All values below are estimates from a machine-learned model of what the named method would give, not calculations or measurements. Some random noise has been added.

For reference, the ML-predicted HSE06 incremental binding energy (separate cluster and interstitial minus the combined complex, all neutral) for the Al_i defect added to a vacant site bordered by three Sn in substitutional positions in Si is 2.9 eV.
[ML-predicted HSE06] The neutral-interstitial binding energy for a monovacancy with four Al substituted in its first shell in α-germanium with an extra Nb atom between lattice sites attached is about 2.4 eV.
The value we adopt for the ML-predicted HSE06 trap binding energy (last interstitial only, all species neutral, positive if trapped) of the B_i defect held at a vacancy with two Ga on neighbouring lattice sites in Si-I is 5.69 eV.
For a system consisting of a F–Cr defect pair (F$_\text{Si}$–Cr$_\text{i}$) in zinc-blende Si$_{0.5}$Ge$_{0.5}$ (atomically ordered alloy), the ML-predicted HSE06 E$_{b}$ (neutral pair from neutral constituents, positive means attraction) is 2.37 eV.
For Sn on Si's site next to Sn on Si's site in zinc-blende SiGe (F-43m, an ordered alloy), ML-predicted HSE06 gives the binding energy (positive if they attract) (between neutral defects) as about -0.05 eV.
Applied to a vacancy of Si next to interstitial vanadium in zinc-blende SiGe (F-43m, an ordered alloy), ML-predicted HSE06 gives the association energy (neutral defects, positive if bound) as about 3.1 eV.
The ML-predicted HSE06 data give the interstitial trapping energy (energy before capture minus energy after, neutral charge states throughout) for one Pt atom in an interstitial position bound to a complex of one vacancy and two Zn on adjoining lattice sites in Ge as 3.3 eV.
Within the ML-predicted HSE06 approximation, the trapping energy (energy released when the neutral cluster binds one more neutral interstitial) for the defect in germanium made by adding a single Zn interstitial to a dopant-vacancy complex of composition Se3V takes the value about 2.70 eV.
Here the binding energy (positive if they attract) (between neutral defects) for a substitutional Ca impurity at the Si site neighboring the B interstitial in zinc blende Si$_{0.5}$Ge$_{0.5}$ (F$\bar{4}$3m, ordered alloy phase) is given by ML-predicted HSE06 as about 3.8 eV.
In the case of a Mn–Sb defect pair (Mnᵢ–Sb_{Si}) in diamond cubic Si, the Eb (energy released on pairing) for neutral defects from ML-predicted HSE06 is 0.26 eV.
